According to ML-r2SCAN with spin–orbit coupling, CaHf4Bi4S7O20 (P3m1) has a VB spin splitting of 0.35 meV.

At the ML-DFT (PBEsol) level, AuGaC6N10 (P2/m) shows a mean atomic volume of 15.0 Å^3/atom.

At the ML-DFT (r2SCAN) level, AgSrO2 (Cmmm) shows a R at λ = 450 nm of 23.4 %.

According to ML-DFT (r2SCAN), Ru2Ba3P4 (Fdd2) has an imaginary part of the interband dielectric function at 1 eV of 15.7.

According to ML-DFT (r2SCAN), Ca4HgAg3Ba2 (P-4m2) has a density of states at the Fermi level with spin-orbit coupling of 0.78 per eV per atom.

According to ML-DFT (r2SCAN), Na4OICl (I4mm) has a basal-plane hole effective mass of 3.7 m0.

According to ML-DFT (r2SCAN), Ni4ZnTi5 (P4/m) has an E of 131 GPa.

At the ML-r2SCAN+rVV10 level, Cu2Ba2Se3 (P6mm) shows a gap to the next-higher conduction band of 0.12 eV.

At the ML-DFT (r2SCAN) level, Zn2SbPO7 (Cm) shows a r2SCAN band gap without spin-orbit coupling of 2.91 eV.

At the ML-DFT (r2SCAN) level, Zn9Co2Ca3 (Immm) shows an imaginary part of the interband dielectric function at 0.5 eV of 91.

At the ML-DFT (r2SCAN) level, LaAl2Sb2Pd12Pt (I4/mmm) shows a calculated density of 10.5 g cm⁻³.

At the ML-DFT (r2SCAN) level, LaLuAl3Ag (F-43m) shows a phonon free energy at 50 K of 29.0 meV/atom.

According to ML-r2SCAN+rVV10, Eu3TaAs3Se (Pnma) has an energy of formation including the spin-orbit interaction of -1.44 eV atom⁻¹.

At the ML-DFT (r2SCAN) level, AgHg2Er2 (P4/mbm) shows a lowest plasmon frequency of 11.3 eV.

According to ML-DFT (r2SCAN), Ga2Cu2SrSi (Cmcm) has a R at λ = 450 nm of 57.2 %.

According to ML-DFT (r2SCAN), ZnCu3Ac2Si4 (P-4m2) has a 700–1350 nm absorption cross section per volume of a sphere in water in the small-particle limit of 7.37 μm²/μm³.